Surrogate-model predictions

According to ML-estimated HSE06, a complex of La substituting for Mo and a F_i interstitial in bulk 2H-MoS2 (remark: shallow levels aren't counted) has a transition level above valence band (0/-1) of 0.46 eV.

According to ML-predicted DFT-HSE06, a pair made of vanadium in an interstitial position and an oxygen substitutional on nitrogen in wurtzite aluminum nitride has a complex binding energy (> 0 is attractive) for O$_{N}^{+}$ + vanadium$_{i}^{3+}$ ⇌ (O$_{N}$–vanadium$_{i}$)$^{4+}$ of -1.89 eV.